Surrogate-model predictions

Formula, Space group, Case, Method, Result
monoclinic ZrO2, P21/c, Zn on Zr's site next to interstitial Cu, ML-HSE06 hybrid DFT, binding energy (positive if they attract) (Fermi level at the host's own trapped hole's level) 0.32 eV
monoclinic hafnium oxide, "P2₁/c, monoclinic", (O(Hf)–Kᵢ) defect complex, ML-predicted HSE06 hybrid DFT, binding energy (positive if they attract) (between neutral defects) 3.96 eV
monoclinic IGZO, "P2/m, monoclinic", "(La(Zn)–Sc(Ga)) defect complex, an ordered alloy", ML-predicted HSE06 hybrid DFT, binding energy (positive if they attract) (La_Zn(+1) + Sc_Ga(0) → La_Zn–Sc_Ga(+1)) 0.1 eV
silicon-I, -, (In(Si)–Clᵢ) defect complex, ML-estimated HSE06 hybrid DFT, binding energy (positive if they attract) (between neutral defects) 1.66 eV
beta-gallium oxide, "C2/m, monoclinic", (Hf(Ga)–Hf(Ga)) defect complex, surrogate HSE06 hybrid DFT, binding energy (positive if they attract) (Hf_Ga(+1) + Hf_Ga(+1) → Hf_Ga–Hf_Ga(+2)) -0.32 eV
monoclinic ordered Hf₀.₅Zr₀.₅O₂, "Pc, monoclinic", "(Mn(Hf)–Sr(Hf)) defect complex, an ordered alloy", ML-HSE06 hybrid DFT, binding energy (positive if they attract) (between neutral defects) 0.72 eV
sapphire (alumina), -, (P(O)–W(Al)) defect complex, surrogate HSE06 hybrid DFT, binding energy (positive if they attract) (P_O(+3) + W_Al(+3) → P_O–W_Al(+6)) -2.07 eV
2H-tungsten diselenide, -, (V(W)–Naᵢ) defect complex, surrogate HSE06 hybrid DFT, binding energy (positive if they attract) (Fermi level at mid-gap) 0.96 eV